1. monoclinic Cs5SiBiAs2 in C2, no. 5: ML-r²SCAN static εr 11.2
2. brownmillerite AlMnSr2O5: ML-r2SCAN+U and HSE06 static εr 13.3
3. tetragonal TaCaSbO6 in I41/a, no. 88: ML-B3LYP static εr 14.8
4. hexagonal Cr3RbSe3 in P63/m, no. 176: ML-r²SCAN static εr 10.4
5. chalcopyrite silver gallium ditelluride: ML-r2SCAN and r2SCAN+rVV10 static εr 12.1
6. hexagonal Nb2Sr4O9 in P63/m, no. 176: ML-r2SCANh static εr 14.8
7. hexagonal ordered Ba0.5Sr0.5As in P-62m, no. 189: ML-r2SCAN and r2SCAN+rVV10 static εr 12.1
8. orthorhombic Si4ON4 in Pmc21, no. 26: ML-r²SCAN static εr 7.1
9. hexagonal TlSc4RbK2S8 in P-6m2, no. 187: ML-r²SCAN static εr 17.3
10. triclinic CrMn2SbO6 in P-1, no. 2: ML-r2SCAN+U and HSE06 static εr 14.7
11. hexagonal Cu5Co7Sr3Ba2F34 in P63/m, no. 176: ML-r2SCAN+U and HSE06 static εr 8.1
12. triclinic ordered ZnTe0.5S0.5 in P1, no. 1: ML-r2SCAN and r2SCAN+rVV10 static εr 9.9
13. tetragonal SmNbO4 (samarium orthoniobate) in I41/a, no. 88: ML-r2SCAN and HSE06 static εr 17.4
14. tetragonal PbAg2CaS4 in I-42m, no. 121: ML-r2SCAN and r2SCAN+rVV10 static εr 11.0
15. Rb3LiGe4Se8 in Pmc21: ML-r2SCANh static εr 8.7
16. Cr21Mo3O56 in Pmmn: ML-r2SCAN+U+rVV10 and HSE06 static εr 10.2
17. cubic Mo3Er2O12 in Ia-3d, no. 230: ML-PBE0 static εr 7.5
18. La2ZnSnO6 in P21/c: ML-r²SCAN static εr 23.2
19. SrSn(BO3)2 in R-3: ML-r²SCAN static εr 8.7
20. HgCd3S4 in Pmn21: ML-r2SCAN and r2SCAN+rVV10 static εr 10.7
21. triclinic HgFe2MgNd2O8 in P1, no. 1: ML-r2SCAN+U and HSE06 static εr 24.5
22. orthorhombic Sn2HfO6 in Pbcn, no. 60: ML-r2SCAN and r2SCAN+rVV10 static εr 14.1
23. rhombohedral Sn3PS4F3 in R3, no. 146: ML-r²SCAN static εr 12.8
24. SmBSe3 in P42/nmc: ML-r²SCAN static εr 15.2